The (100) surface of Ti3O3P2 (Cmcm) (from the bulk band edges) was studied in ML-HSE, where its electron affinity equals 4.11 eV.

The (20-1) surface of Li2Tl2TeS3 (C2) (from the bulk band edges) was studied in ML-r²SCAN, where its electron affinity equals 4.67 eV.